These calculated values have been blurred a little, so none is exact

zinc-blende GaAs, As_Ga-Te_As complex by approximate HSE06 => complex binding energy, As_Ga(0) + Te_As(+1) + e⁻ → As_Ga–Te_As(0) 0.38 eV
alpha-Al2O3, nearest-neighbor pair of Si at an Al site and C substituting for Al by approximate HSE06 => transition level above valence band (+1/0) 5.35 eV
c-In2O3, F on O's site next to Hf on In's site by approximate HSE06 => neutral-state association energy -0.21 eV
monoclinic ZrO2 in P21/c, H at an interstitial site adjacent to La occupying one Zr site by approximate HSE06 => +1/0 level relative to the VBM 1.03 eV
wurtzite ZnO in P63mc, complex of a vacancy left by a missing Zn atom and In at a site normally held by Zn at nearest-neighbour separation by approximate HSE06 => neutral-state association energy 2.79 eV
cassiterite (SnO2), N_O substitutional defect with F at a site normally held by O as its nearest neighbour by approximate HSE06 => transition level above valence band (+1/0) 1.79 eV
hexagonal La2O3 in P-3m1, Zr occupying one La site and Sr at a site normally held by La side by side by approximate HSE06 (remark: the host may rearrange around Sr_La–Zr_La(+1)) => complex binding energy for total charge +1 0.21 eV
β-Ga2O3, Mg_Ga substitution by approximate HSE06 => 0/-1 level relative to the VBM 0.56 eV
HfO2 in P21/c, vacancy-mediated Al diffusion, monoclinic, on Hf's site, paired with a vacancy of Hf, charge -5 by approximate HSE06 (remark: The guest and the vacancy have formal charges of one sign, so they may repel, and be kept together only by the definition) => activation energy for migration (along [0 0 1]) 2.18 eV
wurtzite GaN, one Fe atom in place of a host Ga atom and one Al atom in place of a host Ga atom side by side by approximate HSE06 => binding energy (positive if they attract) (Al_Ga(0) + Fe_Ga(0) → Al_Ga–Fe_Ga(0)) 0.09 eV
cubic diamond (C), 1NN complex of substitutional N on the C site with one S atom in place of a host C atom by approximate HSE06 (remark: N_C–S_C(-1) has rearranged away from the named sites) => binding energy (attraction positive) for N_C(-1) + S_C(0) → N_C–S_C(-1) 3.31 eV
4H-SiC in P63mc, As_Si-O_i complex by approximate HSE06 => binding energy (positive if they attract) (between neutral defects) 0.09 eV
α-quartz SiO2 in P3221, complex of an As_Si substitution and a vacancy on the O site by approximate HSE06 (remark: the host may rearrange around As_Si–v_O(+2); As_Si–v_O(+2) may not be converged) => energy lowering upon pairing, As_Si(+1) + v_O(+1) → As_Si–v_O(+2) 1.94 eV
wurtzite AlN in P63mc, Si in place of one Al atom paired with a N atom at an interstitial site by approximate HSE06 (remark: the host may rearrange around Si_Al–N_i(-2)) => ε(0/-2) above the valence band maximum 5.22 eV
GaP, interstitial Ca atom in charge state +2, zinc-blende by approximate r2SCAN => migration barrier (in all three dimensions) 1.52 eV
diamond cubic Si in Fd-3m, B_Si-Te_Si pair by approximate HSE06 => binding energy (positive if they attract) (Fermi level at the conduction band's bottom) 0.27 eV
cubic ZnS, complex of an interstitial H atom and the V_S defect at nearest-neighbour separation by approximate HSE06 => binding energy (attraction positive) for v_S(+2) + H_i(+1) → v_S–H_i(+3) -0.91 eV
α-SnO in P4/nmm, first-neighbour pair formed by the O vacancy and one Na atom in place of a host Sn atom by approximate HSE06 (remark: at or just beyond a band edge in HSE06) => ε(+1/-1) referenced to the valence band edge 1.11 eV
ZrSiO4 in I41/amd, Ti interstitial in charge state +2, zircon-type, unpaired electrons: 2 by approximate r2SCAN => migration barrier (along [0 0 1]) 0.05 eV
zinc-blende CdTe in F-43m, As on the Te sublattice and one As atom in place of a host Te atom side by side by approximate HSE06 => binding energy when E_F lies at the conduction band's bottom -0.08 eV
BN in F-43m, vacancy of B next to a vacancy of N by approximate HSE06 (remark: v_N can rearrange into a lower defect) => binding energy of the complex formed via v_B(-2) + v_N(+1) → v_B–v_N(-1) 3.24 eV
beta-Si3N4, interstitial H by approximate HSE06 => +1/-1 level relative to the VBM 3.5 eV
rock-salt MgO, N on O's site next to interstitial H by approximate HSE06 (remark: N_O–H_i(+4) may not be converged) => transition level above valence band (+4/+1) 0.87 eV
SiGe, ordered as zinc blende (the real alloy is random), nearest-neighbour configuration of one P atom in place of a host Ge atom and substitutional P on the Si site by approximate HSE06 (remark: P_Ge–P_Si can rearrange into a lower defect; P_Si(+1) can rearrange into a lower defect) => binding energy (positive if they attract) (P_Ge(+1) + P_Si(+1) + 2 e⁻ → P_Ge–P_Si(0)) 0.9 eV
zinc-blende InP in F-43m, C_P substitution next to P substituting for In by approximate HSE06 => binding energy of the -1 complex 0.3 eV